Surrogate-model predictions for real and hypothetical materials.

| crystal | symmetry | case | method | remark | result |
|---|---|---|---|---|---|
| Y6HfPd13Pt6Au10 | Immm, No. 71 | - | ML-r2SCAN | - | bulk modulus B 154 GPa |
| InGaN (In fraction 0.125)/In0.125Al0.25Ga0.625N interface, pseudomorphic on GaN(0001) | - | - | ML-HSE06 + spin-orbit coupling | this method failed a lab check | valence-band offset (In0.125Ga0.875N minus In0.125Al0.25Ga0.625N) 0.2 eV |
| hexagonal ZnO(10-10) covered by cubic Ag2O(110) | - | - | ML-r²SCAN+rVV10 with HSE06 band edges | - | valence-band offset (Ag2O minus ZnO) 0.9 eV |
| In0.1875Ga0.8125As0.125Sb0.875/InAs interface, pseudomorphic on InP(001) | - | - | ML-HSE06 + spin-orbit coupling | this method failed a lab check | conduction-band offset (InAs minus In0.1875Ga0.8125As0.125Sb0.875) -0.8 eV |
| tetragonal CdAs2(110) covered by β-BaCu4S3(011) | - | - | ML-r²SCAN+rVV10 with HSE06 band edges | - | valence-band offset (BaCu4S3 minus CdAs2) 0.1 eV |
| CaZnF4 | R-3c | - | ML-r²SCAN+rVV10 | - | bulk modulus B 89 GPa |
| Cs2NaCoF6 | C2/m, No. 12 | - | ML-r²SCAN+U | - | ΔEf -2.8 eV atom⁻¹ |
| ordered Ba0.125Ca0.875Te (10-1) | P1, No. 1 | - | ML-r2SCAN | - | ionization potential (IP) 4.8 eV |
| BaAlSbO4 | P21/m | - | ML-r²SCAN+rVV10 | - | mh 2.9 m0 |
| CuAl5O8 (100) | F-43m, No. 216 | - | ML-r2SCAN | - | ionization potential (IP) 3.3 eV |
| Fr16Rb32Sb8As7N | P21/m, No. 11 | - | ML-r²SCAN+rVV10 | - | ΔEf -0.5 eV atom⁻¹ |
| Zn2CoGa3 | R-3m | - | ML-PBEsol | - | ΔEf -0.1 eV atom⁻¹ |
| N8H24GaSSi2 | P-1, No. 2 | - | ML-r²SCAN+rVV10 | - | conduction-band effective mass 0.6 m0 |
| MgScAlO4 | Pmn21, No. 31 | - | ML-r²SCANh | - | εs 14 |
| Sc5PtAg4 | P4/mmm | - | ML-r2SCAN | - | unscreened plasma frequency 5.0 eV |
| TiSn3O8 | Immm, No. 71 | substitutional C on the O site, optimal growth conditions for forming the defect | ML-r²SCAN with HSE06 band edges | further charges may be stable | defect formation energy at mid-gap 3.6 eV |
| BaLaGe3 | I-42d | - | ML-r2SCAN | - | ΔEf -0.7 eV atom⁻¹ |
| Mn2B (0001) | P-3, No. 147 | - | ML-RPBE | - | DFT-RPBE CO adsorption energy -1.7 eV |
| In0.3125Al0.6875As0.75P0.25/InGaAs (In fraction 0.4375) interface, pseudomorphic on InP(110) | - | - | ML-HSE06 + spin-orbit coupling | this method failed a lab check | conduction-band offset (In0.4375Ga0.5625As minus In0.3125Al0.6875As0.75P0.25) -0.7 eV |
| fcc Pt(110)/InSe(0001) (P-6m2) stack | - | - | ML-r²SCAN+rVV10 with HSE06 band edges | this method failed a lab check | Schottky barrier to the conduction band 0.1 eV |
| amorphous IGZO (In:Zn:Ga = 50:27:23) | - | - | ML-r²SCAN+rVV10 | a learned potential made the glass | tensile modulus 105 GPa |
| KTaSe3 (101) | Pnma, No. 62 | - | ML-r²SCAN+rVV10 | - | specific surface energy 0.3 J/m2 |
| SrCuGe | Pnma, No. 62 | interchange of one Ge atom and one Cu atom, charge: 0 | ML-r2SCAN | - | total energy change on exchanging the positions of two nearby atoms 0.9 eV |
| amorphous BAlON (25.5 at.% B, 20 at.% Al, 27.3 at.% O and 27.3 at.% N) | - | - | ML-r²SCAN+rVV10 | a learned potential made the glass | mass density (ρ) 2.6 g/cm³ |
| HfRuZn | Cmcm, No. 63 | - | ML-r²SCAN, from the Fermi surface | - | mean intraband plasma frequency 4.2 eV |
| CuAg2Ge2Si3P6 | I-42m | - | ML-r²SCAN+rVV10 | - | ΔEf -0.1 eV atom⁻¹ |
| Ba2SrTeO6 | Cc, No. 9 | - | ML-r²SCAN+U | - | predicted band-gap energy 4.2 eV |
| ScRu/GaP(001) Schottky junction | - | - | ML-r2SCAN | - | specific interfacial energy -0.6 J/m2 |
| Mg3Zn3W2N8 | I4/mcm | - | ML-r2SCAN | - | electronic contribution to the dielectric constant from r2SCAN 5.7 |
| Ca12LaZn17AgO3 | P4/mmm, No. 123 | - | ML-r2SCAN | - | unscreened plasma frequency 3.6 eV |
| Li8SeS3O16 | P1, No. 1 | - | ML-r²SCANh | without LO-TO splitting | top zone-centre optical mode 1213 cm-1 |
| C5H16CuN2O4 | P-1, No. 2 | - | ML-r²SCAN+rVV10 | - | predicted band-gap energy 1.7 eV |